Neural-network predictions

ML-HSE06 on a learned potential's paths run on ScCaBi (I4122), Sc migration by the vacancy mechanism, path: the easiest finished: Em = 1.1 eV
ML-r²SCAN on a learned potential's paths run on Al3BC3 (P6_3/mmc), migration of the C vacancy, path: the easiest finished: Em = 2.3 eV